# A fitted model's guesses for known or invented materials (not first-principles results)

O$_3$SrZr in Pm$\bar{3}$m, no. 221, vacant Zr site, in the growth that favours it most by ML-r2SCAN with HSE06 band edges (remark: further charges may be stable) => defect formation enthalpy with the Fermi energy at midgap 2.16 eV